| Formula | Space group | Case | Method | E_f [eV] |
|---|---|---|---|---|
| cubic MnCo3N | Pm-3m | neutral point defect V_{N}, under nitrogen-rich conditions | ML-r2SCAN | 0.71 |
| orthorhombic AlIr3FeLi | Amm2 | neutral point defect V_{Fe}, under iron-rich conditions | ML-r2SCAN | 2.53 |
| orthorhombic Zr2N | Pnnm | neutral point defect V_{Zr}, under zirconium-rich conditions | ML-r2SCAN | 3.74 |
| orthorhombic ZnCdAs4 | F222 | neutral point defect V_{Zn}, under zinc-rich conditions | ML-r²SCAN+rVV10 | 2.21 |
| Zr3Mo5W36N22 | P4/nmm | neutral N vacancy, N-rich | ML-r2SCAN | 0.82 |
| triclinic CsHClF7 | P-1 | neutral point defect V_{F}, under fluorine-rich conditions | ML-r2SCAN | 1.85 |
| CeOsPN | P4/nmm | neutral Ce vacancy, Ce-rich | ML-r2SCAN | 5.61 |
| triclinic Mo3Nb8RuO32 | P1 | neutral point defect V_{O}, under oxygen-rich conditions | ML-r2SCAN | 1.40 |
| orthorhombic VNb2N3 | Imm2 | neutral point defect Vac_{N}, under nitrogen-rich conditions | ML-r2SCAN | 2.74 |
| monoclinic GaCdCuS3 | Cm | neutral point defect V_{Cu}, under copper-rich conditions | ML-r2SCAN | 0.36 |
| Ho2Cu3ScO6 | P63/mcm | neutral O vacancy, O-rich | ML-r2SCAN | 5.42 |
| monoclinic zinc azide | P21/c | neutral point defect V_{N}, under nitrogen-rich conditions | ML-r²SCAN+rVV10 | 0.62 |
| monoclinic AlHf2Ge | P21/m | neutral point defect V_{Hf}, under hafnium-rich conditions | ML-r2SCAN | 3.03 |
| Ag22Cu8HfTa8MoTe36Se4 | P-4 | neutral Cu vacancy, Cu-rich | ML-r²SCAN+rVV10 | 0.90 |
| tetragonal SnCaSr | I41md | neutral point defect V_{Ca}, under calcium-rich conditions | ML-r2SCAN | 1.96 |
| tetragonal Pd5YS | P4/mmm | neutral point defect V_{S}, under sulfur-rich conditions | ML-r2SCAN | 1.38 |
| monoclinic Mg2Si2MoO9 | P21/c | neutral point defect V_{Mg}, under magnesium-rich conditions | ML-r2SCAN | 9.81 |
| cubic MgPd3 | Pm-3m | neutral point defect V_{Mg}, under magnesium-rich conditions | ML-r2SCAN | 3.30 |
| triclinic NiMo2Ge3 | P1 | neutral point defect V_{Mo}, under molybdenum-rich conditions | ML-r2SCAN | 1.17 |
| cubic Os6Mo2Ta7C9 | Fm-3m | neutral point defect V_{C}, under carbon-rich conditions | ML-r2SCAN | 0.06 |
| trigonal Ce2CuSe3 | P-3m1 | neutral point defect V_{Se}, under selenium-rich conditions | ML-r²SCAN+rVV10 | 4.21 |
| YHf4Zr5InPt2 | P-3c1 | neutral Pt vacancy, Pt-rich | ML-r2SCAN | 4.32 |
| Si15CS32 | I-4 | neutral S vacancy, S-rich | ML-r2SCAN | 1.45 |
| triclinic PdNi2Cu2Ta6La | P-1 | neutral point defect V_{Ni}, under nickel-rich conditions | ML-r2SCAN | 2.42 |